Machine-learning estimates, not calculations

wurtzite ZnO in P63mc, H_i-Li_i pair / ML-estimated HSE06 (remark: shallow levels aren't counted) / +2/0 charge-state transition energy above the VBM 2.52 eV
zinc-blende GaP in F-43m, substitutional C on the P site and interstitial H on neighbouring sites / ML-predicted HSE06 (remark: shallow levels aren't counted) / ε(0/-2) − E_V 2.02 eV
monoclinic HfO2, interstitial Mn beside Na on the Hf site / surrogate HSE06 (remark: shallow levels aren't counted) / location of ε(-3/-4) above the valence band edge 5.33 eV
wurtzite GaN, substitutional La on the Ga site and a single Be interstitial side by side / surrogate HSE06 (remark: shallow levels aren't counted) / +1/0 level, VBM-referenced 3.19 eV
monoclinic ZrO2, As-on-Zr substitution as a nearest neighbour of Hf occupying one Zr site / ML-HSE06 (remark: shallow levels aren't counted) / transition level above valence band (-1/-3) 4.6 eV
zinc-blende InP in F-43m, Nb on In's site next to interstitial vanadium (V, which isn't a vacancy) / ML-predicted HSE (remark: shallow levels aren't counted) / (+/0) donor level above the valence band 1.22 eV
2H-WSe2, extra N atom between lattice sites in the first coordination shell of the As_W substitutional defect / ML-predicted HSE06 (remark: shallow levels aren't counted) / transition level for +1/0 relative to the VBM 0.44 eV
zinc-blende GaSb, I on the Sb sublattice immediately neighbouring one Na atom in an interstitial position / ML-HSE06 (remark: shallow levels aren't counted) / transition level above valence band (+3/+1) 0.3 eV